Crystal  Space group  Method  Result
SrCoF5  C2/c  ML-r²SCAN  m_h* 11.5 m_0
P21/m ZrSe3(001) on I4/mcm SrS2(112)  -  ML-r2SCAN+rVV10 with HSE06 band edges  valence-band offset (ZrSe3 minus SrS2) -0.58 eV